{"compound": "AlSb0.4375As0.5625/Al0.5In0.5As heterostructure, pseudomorphic on GaAs(001)", "method": "ML-HSE06+SOC", "remark": "this method failed a lab check", "electron barrier from the first layer into the second [eV]": 0.0}
{"compound": "tetragonal Mg5PdGa4", "space_group": "P4/mmm, No. 123", "method": "ML-r²SCAN", "plasma frequency [eV]": 8.2}